Approximate values from a learned model for materials that may not exist (not simulated directly).

Ca(001) in contact with SrO-terminated cubic perovskite-structured SrTiO₃(001) by ML-r2SCAN+rVV10 => film–substrate separation 2.19 Å
ordered Rb₀.₂₅Na₀.₇₅I [#2] by ML-r2SCAN shifted to the HSE06 gap + SOC => threshold energy for direct absorption of 10 per micrometer 5.30 eV
CrPaGe₂O₈ [#119] by ML-r2SCAN+U => formation energy E_f calculated with spin–orbit coupling (SOC) -2.48 eV per atom
CaMn₃O₄ [#215] by ML-hybrid DFT (HSE06) => magnetization M 0.000 μB per atom